Estimates, from a fitted model

# ML-estimated formation enthalpy [eV/atom]; ML-estimated volume per atom [Å³]; ML-estimated bulk modulus B [GPa]; ML-estimated total thermal conductivity [W/(m K)]; ML-estimated Debye temperature [kelvins]
CdH₂OCl₂ | -1.19 16.0 25.5 1.20 227
SrH₃O₅Cl | -1.18 11.8 33.4 1.19 312
YBrO | -3.31 20 42.9 3.88 261
Nb₂GeTe₄ | -0.55 26 52 1.42 210
CuAs₂ | -0.07 18.4 83 12.7 296
Ga₂GeO₅ | -2.16 11.8 135 6.3 524
HfCl0.4O0.8 | -2.48 15.5 118 4.29 322
ReLuHIO₅ | -1.99 17.1 34.9 1.85 201